ML estimates (not calculations):

* amorphous YZrTiLuOx (Y:Zr:Ti:Lu = 65:19:10:6): ML-r2SCAN+rVV10 (remark: a learned potential made the glass) material density 5.4 g/cc
* amorphous gallium phosphorus oxide (P/(Ga+P) = 0.07): ML-r2SCAN+rVV10 (remark: a learned potential made the glass) material density 4.9 g/cc
* amorphous TaGeOx (Ta:Ge = 71:29): ML-r2SCAN+rVV10 (remark: a learned potential made the glass) material density 6.5 g/cc
* amorphous LaBaBOx (La:Ba:B = 43:39:18): ML-r2SCAN+rVV10 (remark: a learned potential made the glass) material density 5.5 g/cc
* Ti–Zr glass (73 at.% Ti and 27 at.% Zr): ML-r2SCAN (remark: a learned potential made the glass) material density 5.2 g/cc
* amorphous NbSiTiOx (Nb:Si:Ti = 63:21:16): ML-r2SCAN+rVV10 (remark: a learned potential made the glass) material density 3.8 g/cc
* Al–In–Ag–Ge glass (65 at.% Al, 9 at.% In, 8 at.% Ag and 18 at.% Ge): ML-r2SCAN+rVV10 (remark: a learned potential made the glass) material density 4.7 g/cc
* amorphous Hf94Au6 oxide: ML-r2SCAN+rVV10 (remark: a learned potential made the glass) material density 9.6 g/cc
* amorphous AlSiGeOx (Al:Si:Ge = 70:19:11): ML-r2SCAN+rVV10 (remark: a learned potential made the glass) material density 3.2 g/cc
* amorphous Ag–Te (56 at.% Ag and 44 at.% Te): ML-r2SCAN+rVV10 (remark: a learned potential made the glass) material density 7.6 g/cc
* amorphous Al-Si-Y-O-N (cation ratio Al:Si:Y = 45:42:13, N/(N+O) = 0.2): ML-r2SCAN+rVV10 (remark: a learned potential made the glass) material density 3.2 g/cc
* Co–Zr–Ti glass (37 at.% Co, 36 at.% Zr and 27 at.% Ti): ML-r2SCAN (remark: a learned potential made the glass) material density 6.8 g/cc
* amorphous TaBiGeSiOx (Ta:Bi:Ge:Si = 66:18:8:8): ML-r2SCAN+rVV10 (remark: a learned potential made the glass) material density 7.1 g/cc
* amorphous W-Mg-O-N (cation ratio W:Mg = 77:23, N/(N+O) = 0.45): ML-r2SCAN+rVV10 (remark: a learned potential made the glass) material density 7.2 g/cc
* amorphous Si-Y-O-N (cation ratio Si:Y = 70:30, N/(N+O) = 0.48): ML-r2SCAN+rVV10 (remark: a learned potential made the glass) material density 3.6 g/cc
* Na–Zr–Ta glass (82 at.% Na, 10 at.% Zr and 8 at.% Ta): ML-r2SCAN (remark: a learned potential made the glass) material density 2.9 g/cc